Surrogate-model predictions

When hexagonal Zr3Al3C5(0001) on cubic ZnTe(111)A is calculated with estimated r²SCAN+rVV10 (remark: this method failed a lab check: work of separation), the work of separation W_sep is 1.11 J/m^2.

We ran estimated r²SCAN+rVV10 on L12 ScRh3(100) on rhombohedral perovskite PrAlO3(01-12) (remark: this method failed a lab check: work of separation) and found that its work of separation W_sep is 1.96 J/m^2.

When a film of Co(0001) on Ta-terminated TaB2(0001) is calculated with estimated r²SCAN+rVV10 (remark: this method has passed no lab check, and failed one on pairs that react), the work of separation W_sep is 5.32 J/m^2.

When orthorhombic Ir2Si(001) on A15 Cr3Si(110) is calculated with estimated r²SCAN+rVV10, the work of separation W_sep is 5.67 J/m^2.

When Pm-3m Fe4N(100) on P4/nmm PbClF(001) is calculated with estimated r²SCAN+rVV10 (remark: this method failed a lab check: work of separation), the work of separation W_sep is 0.97 J/m^2.

We ran estimated r²SCAN+rVV10 on Im-3m Na(100) on P-6m2 NbN(10-10) and found that its work of separation W_sep is 1.25 J/m^2.

When antifluorite Ir2P(100) on hexagonal MoP(0001) is calculated with estimated r²SCAN+rVV10, the work of separation W_sep is 6.49 J/m^2.

We ran estimated r²SCAN+rVV10 on WC-type ZrTe(10-10) on cubic CoSi2(110) and found that its work of separation W_sep is 1.07 J/m^2.

We ran estimated r²SCAN+rVV10 on Cmcm La3TaO7(110) on P63mc ZnO(0001)A and found that its work of separation W_sep is 2.26 J/m^2.

We ran estimated r²SCAN+rVV10 on tetragonal MoO2(100) on C-type Lu2Si2O7(010) (remark: this method failed a lab check: work of separation) and found that its work of separation W_sep is 0.92 J/m^2.

We ran estimated r²SCAN+rVV10 on rhombohedral HgIn(10-14) on rhombohedral Ba3Nb2O8(01-15) (remark: this method failed a lab check: work of separation) and found that its work of separation W_sep is 0.59 J/m^2.

When trigonal Ta2C(0001) on rhombohedral TlBiS2(0001) is calculated with estimated r²SCAN+rVV10 (remark: this method failed a lab check: work of separation), the work of separation W_sep is 0.84 J/m^2.